Surrogate-model predictions

{"formula": "RhSi(111)/V₃Ge(100)", "xc": "estimated r²SCAN+rVV10", "work of separation [J/m²]": 4.4}
{"formula": "YGa₂(112̄0)/Hf₂Ge(211)", "xc": "estimated r²SCAN+rVV10", "work of separation [J/m²]": 2.8}
{"formula": "Fd-3m LaPt2(110) on F-43m SiGe(110)", "xc": "estimated r²SCAN+rVV10", "remark": "this method failed a lab check: work of separation", "work of separation [J/m²]": 2.8}
{"formula": "Ag(110)/KH(100)", "xc": "estimated r²SCAN+rVV10", "remark": "this method failed a lab check: work of separation", "work of separation [J/m²]": 0.7}
{"formula": "TaN(112̄0) (P6̄m2)/CoSi₂(110)", "xc": "estimated r²SCAN+rVV10", "work of separation [J/m²]": 3.3}
{"formula": "In₂Si₂O₇(010)/KBr(110)", "xc": "estimated r²SCAN+rVV10", "work of separation [J/m²]": 1.1}
{"formula": "HfSiS(001)/Mo₅Si₃(110)", "xc": "estimated r²SCAN+rVV10", "work of separation [J/m²]": 1.5}
{"formula": "Hf(0001)/V-terminated V₂AlC(0001) interface", "xc": "estimated r²SCAN+rVV10", "remark": "this method has passed no lab check, and failed one on pairs that react", "work of separation [J/m²]": 4.5}
{"formula": "CuBr(111)A/LaOF(101)", "xc": "estimated r²SCAN+rVV10", "work of separation [J/m²]": 0.7}
{"formula": "YCu₅(101̄0)/PdHg(101)", "xc": "estimated r²SCAN+rVV10", "work of separation [J/m²]": 2.6}
{"formula": "Im-3m Ir3Ge7(100) on Fm-3m BaS(100)", "xc": "estimated r²SCAN+rVV10", "remark": "this method failed a lab check: work of separation", "work of separation [J/m²]": 0.8}
{"formula": "HfH₂(112)/TiAl₃(101)", "xc": "estimated r²SCAN+rVV10", "work of separation [J/m²]": 3}
{"formula": "P63/mmc Ti2InN(10-10) on Fm-3m Pd(100)", "xc": "estimated r²SCAN+rVV10", "work of separation [J/m²]": 2.9}
{"formula": "Ir₄Si₅(001)/ZrGeTe₄(010)", "xc": "estimated r²SCAN+rVV10", "remark": "this method failed a lab check: work of separation", "work of separation [J/m²]": 0.6}
{"formula": "HfRu(111)/Ti(0001)", "xc": "estimated r²SCAN+rVV10", "work of separation [J/m²]": 5.2}
{"formula": "Ce(111)/MoB₂(101̄4) interface", "xc": "estimated r²SCAN+rVV10", "remark": "this method has passed no lab check, and failed one on pairs that react", "work of separation [J/m²]": 3.5}
{"formula": "Zr(0001)/TiB₂(101̄1)", "xc": "estimated r²SCAN+rVV10", "work of separation [J/m²]": 4.5}
{"formula": "ScAl₃(111)/Tc(0001)", "xc": "estimated r²SCAN+rVV10", "work of separation [J/m²]": 4}
{"formula": "TmAu(110)/YSF(0001)", "xc": "estimated r²SCAN+rVV10", "remark": "this method failed a lab check: work of separation", "work of separation [J/m²]": 1.3}
{"formula": "Pm-3n W(110) on Ia-3 Dy2O3(110)", "xc": "estimated r²SCAN+rVV10", "remark": "this method failed a lab check: work of separation", "work of separation [J/m²]": 2.5}
{"formula": "TiN(001)/V₂C(111) interface", "xc": "estimated r²SCAN+rVV10", "remark": "this method has passed no lab check, and failed one on pairs that react", "work of separation [J/m²]": 3}
{"formula": "TcP₃(100)/Ag₂BaGeS₄(100)", "xc": "estimated r²SCAN+rVV10", "work of separation [J/m²]": 0.8}
{"formula": "VB₂(101̄2)/NbP(001)", "xc": "estimated r²SCAN+rVV10", "work of separation [J/m²]": 4.2}
{"formula": "Pb(111)/BaGeO₃(001)", "xc": "estimated r²SCAN+rVV10", "remark": "this method failed a lab check: work of separation", "work of separation [J/m²]": 0.5}